Properties predicted by machine learning for materials that may not exist (not first-principles results).

the (1 1 2) Nb1 Rh1 Ru1 Ta1 surface (No. 119) was studied in ML-DFT (r2SCAN), where its vacuum work function equals 4.35 eV.